CsPrSb2O7 in P2
functional: ML-r2SCAN meta-GGA
electron DOS effective mass: 0.47 m_0

Sr22Te8O47 in C2/m
functional: ML-r2SCAN meta-GGA
electron DOS effective mass: 0.59 m_0

GaWN3 in R3c
functional: ML-r2SCAN meta-GGA
electron DOS effective mass: 1.31 m_0

Rb2MgZnF6 in P4/mmm
functional: ML-r2SCAN meta-GGA
electron DOS effective mass: 0.50 m_0